| Formula | Space group | Theory | Bulk modulus [GPa] |
|---|---|---|---|
| K2TeBr6 | P4/mnc | ML-r²SCAN+rVV10 | 17 |
| HfRuB4 | Immm | ML-r²SCAN | 284 |
| Ca3Sc2HfN6 | P4/nmm | ML-r²SCAN | 136 |
| ordered Hg0.75Zn0.25Te | Pmn2_1 | ML-r²SCAN+rVV10 | 44 |
| BaAgO2 | P4/mmm | ML-r²SCAN | 91 |
| Ba8Sn2Mo7PdW | Pmm2 | ML-r²SCAN | 32 |
| Pt3GaSi2 | C2/m | ML-r²SCAN | 172 |
| NaMgN | F-43m | ML-r²SCAN | 85 |
| Al8GaSn2S15 | Pmn2_1 | ML-r²SCAN+rVV10 | 28 |
| Sc2Nb3N4 | P-3m1 | ML-r²SCAN | 250 |
| La2Pd3FeP4 | P-4m2 | ML-r²SCAN | 122 |
| AsSc4Ru2H13 | P6_3/mmc | ML-r²SCAN | 106 |
| Zr3La2In3 | Immm | ML-r²SCAN | 70 |
| ScAgGe2 | Cmcm | ML-r²SCAN | 87 |
| BaCoCuSnPt | Imm2 | ML-r²SCAN | 72 |
| Nb5W4Pd | P4/mmm | ML-r²SCAN | 230 |